Rough figures, taken from calculations and perturbed at random

We ran approximate hybrid DFT (HSE06) on Ti on Hf's site next to interstitial F in monoclinic HfO2 (P21/c) (remark: the host may rearrange around Ti_Hf–F_i(0); Ti_Hf–F_i can rearrange into a lower defect) and found that its acceptor level (0/-) above Ev is 1.2 eV.
We ran approximate hybrid DFT (HSE06) on a complex of H in an interstitial position and a C-for-N substitution (H_i–C_N) in aluminum nitride and found that its transition level (0/2-) above Ev is 4.74 eV.
We ran approximate hybrid DFT (HSE06) on a complex of O in an interstitial position and a C-for-N substitution (O_i–C_N) in β-silicon nitride and found that its acceptor level (0/-) above Ev is 1.82 eV.
When a complex of a N-site vacancy and a Si-for-Ga substitution (V_N–Si_Ga) in gallium nitride is calculated with approximate hybrid DFT (HSE06) (remark: Si_Ga–v_N(+4) may not be converged), the transition level (4+/2+) above Ev is 0.51 eV.
We ran approximate hybrid DFT (HSE06) on a complex of a Mg-for-Si substitution and a Be-for-Si substitution (Mg_Si–Be_Si) in 4H-silicon carbide and found that its double acceptor level (-/2-) above Ev is 1.23 eV.
We ran approximate hybrid DFT (HSE06) on a complex of a Li-for-Ga substitution and a Fe-for-Ga substitution (Li_Ga–Fe_Ga) in β-gallium oxide (C2/m) and found that its double donor level (2+/+) above Ev is 0.24 eV.
We ran approximate hybrid DFT (HSE06) on a substitutional Zn impurity (Zn_Si) in silicon and found that its acceptor level (0/-) above Ev is 0.84 eV.
When a complex of a Si-for-Al substitution and a Mg-for-Al substitution (Si_Al–Mg_Al) in θ-alumina (C2/m) is calculated with approximate hybrid DFT (HSE06), the donor level (+/0) above Ev is 0.29 eV.
When a complex of a Zr-site vacancy and a Ta-for-Hf substitution (V_Zr–Ta_Hf) in HZO (Pc) (ordered mixed crystal) is calculated with approximate hybrid DFT (HSE06) (remark: the host may rearrange around Ta_Hf–v_Zr(0); Ta_Hf–v_Zr can rearrange into a lower defect), the acceptor level (0/-) above Ev is 1.8 eV.